Machine-learning estimates for materials that may not exist (not calculations)

Q: What does ML-DFT-r2SCAN give for the amorphous HfO2/crystalline Hf3MoC4 interface (remark: a learned potential made the glass; this method failed a lab check)?
A: The Φ_m,eff is 4.1 eV.

Task: estimate the ML-DFT-r2SCAN result for a (11-20) slab of rhombohedral TaCo4Zn3 [R-3m].
Answer: ΔE_H* (r2SCAN) -0.9 eV

Q: What does ML-DFT-HSE06 give for P on Si's site in ZrSnSiO6 [P21/c] (remark: further charges may be stable)?
A: The (1+/0) CTL above the VBM is 4.7 eV.

Task: estimate the ML-r²SCAN+rVV10 result for trigonal MgSn3Se4S2Cl2 [P-3m1] (absolute temperature 300 K).
Answer: isotopically pure lattice thermal conductivity 7 W/m-K

Task: estimate the ML-r²SCAN+rVV10 result for bilayer CuCl(OH) (remark: this method failed a lab check).
Answer: reversible work of separation per unit interface area 0.45 J/m^2

Task: estimate the ML-r²SCAN+rVV10 with HSE06 band edges result for the ZrIr3(110) (Pm-3m)/K2MgH4(001) (I4/mmm) interface (remark: this method failed a lab check).
Answer: φ_Bn 1.1 eV

Q: What does ML-DFT-r2SCAN give for BaW2O7 [R3m] (remark: without LO-TO splitting)?
A: The highest-frequency Γ mode without LO–TO splitting is 971 cm⁻¹.

Task: estimate the ML-DFT-HSE06 result for the (0001) surface of GeSb2Se4 [R-3m] (from the bulk band edges).
Answer: ionization energy 5.1 eV

Task: estimate the ML-HSE06, on the structure from r²SCAN result for Hf4Sn5O18 [P321].
Answer: HSE06 electronic dielectric constant 4.0

Q: What does ML-DFT-r2SCAN give for trigonal ZnZrSbO6 [P-31c] (remark: without LO-TO splitting)?
A: The highest-frequency Γ mode without LO–TO splitting is 677 cm⁻¹.

Task: estimate the ML-DFT-HSE06 result for rhombohedral Cs6K4SrTa3B3O18 [R3m].
Answer: estimated electronic band gap 5.2 eV

Task: estimate the ML-HSE06 + spin-orbit coupling result for the Ga0.6875In0.3125As/ZnTe0.0625Se0.9375 heterojunction grown on GaAs(001) (remark: this method failed a lab check).
Answer: conduction band offset (ZnSe0.9375Te0.0625 relative to In0.3125Ga0.6875As) 0.4 eV

Task: estimate the ML-r²SCAN+rVV10 with HSE06 band edges result for the Pa(110) (I4/mmm)/RuTe2(111) (Pa-3) interface (remark: this method failed a lab check).
Answer: φ_Bn -0.5 eV

Q: What does ML-DFT-PBEsol give for the (311) surface of Ba2Pt2Au [C2/c]?
A: The work function is 2.7 eV.

Q: What does ML-DFT-r2SCAN give for tetragonal Ge5Ga8 [I4/mmm]?
A: The E_f is 0.1 eV per atom.

Q: What does ML-r²SCAN with HSE06 band edges give for Mg replacing La (Mg_{La}) in trigonal LaSiBO5 [P3_1] (under the most favorable growth conditions for the defect) (remark: further charges may be stable)?
A: The energy of defect formation with the Fermi level at the gap centre is 0.9 eV.

Task: estimate the ML-r²SCAN with HSE06 band edges result for TiSi2 in contact with GaN(000-1) (remark: this method failed a lab check).
Answer: φ_Bn 0.6 eV

Task: estimate the ML-DFT-r2SCAN result for Mg2SiO4 [Pmma].
Answer: optical dielectric constant calculated with r2SCAN 2.8

Task: estimate the ML-DFT-HSE06 result for a-GeSeS (atomic ratio Ge:Se:S = 8:43:49) (remark: a learned potential made the glass).
Answer: estimated E_gap (excl. tail states) 2.7 eV

Q: What does ML-r²SCAN+rVV10 give for rhombohedral TaNS [R-3m]?
A: The m_h* is 0.9 m₀.

Q: What does ML-DFT-HSE06 give for a (001) slab of monoclinic La3CrTi3O12 [Pm] (from the bulk band edges)?
A: The ionization energy is 5.8 eV.

Q: What does ML-r²SCAN, quasi-harmonic to first order give for YFe2CP [C2221]?
A: The r2SCAN-calculated average linear thermal expansivity at T = 300 K is 8 ppm/K.

Q: What does ML-DFT-r2SCAN give for Ta3Au4Ge2 [P-62m]?
A: The resistivity ρ at 300 K is 113 micro-ohm cm.

Q: What does ML-r²SCAN with HSE06's shift give for a-Si–Y–Ca–O–N (23.2 at.% Si, 9.4 at.% Y, 8.2 at.% Ca, 40.3 at.% O and 19 at.% N) (remark: a learned potential made the glass; this method failed a lab check)?
A: The estimated Tauc bandgap E_g is 4.9 eV.